Estimated by a model fitted to DFT

Task: estimate the ML-r²SCAN+rVV10 result for orthorhombic Ag<sub>2</sub>SO<sub>4</sub>(011) covered by cubic YZn(110) (remark: this method failed a lab check: work of separation).
Answer: work of separation 2.61 J m⁻²

Task: estimate the ML-r²SCAN+rVV10 result for c-BN(111)A covered by zinc-blende ZnTe(111)A.
Answer: work of separation 1.28 J m⁻²

Q: What does ML-r²SCAN+rVV10 give for Sr(001) bonded to MoN-ended δ-MoN-type MoN(11−20) (remark: this method has passed no lab check, and failed one on pairs that react)?
A: The work of separation is 1.79 J m⁻².

Q: What does ML-r²SCAN+rVV10 give for P-6m2 TaN(10-11) on R-3 CaSnO3(01-12) (remark: this method failed a lab check: work of separation)?
A: The work of separation is 3.22 J m⁻².

Q: What does ML-r²SCAN+rVV10 give for Cmcm ZrSi2(010) on R-3c Cr2O3(01-12) (remark: this method failed a lab check: work of separation)?
A: The work of separation is 2.8 J m⁻².

Q: What does ML-r²SCAN+rVV10 give for α2-Ti<sub>3</sub>Al(0001) covered by orthorhombic ZrPtGe(101)?
A: The work of separation is 3.94 J m⁻².

Task: estimate the ML-r²SCAN+rVV10 result for α-V<sub>3</sub>S(101) covered by α-Ti<sub>3</sub>SiC<sub>2</sub>(0001).
Answer: work of separation 3.73 J m⁻²

Q: What does ML-r²SCAN+rVV10 give for cubic Si(111) covered by orthorhombic ScGe<sub>2</sub>(010) (remark: this method failed a lab check: work of separation)?
A: The work of separation is 2.44 J m⁻².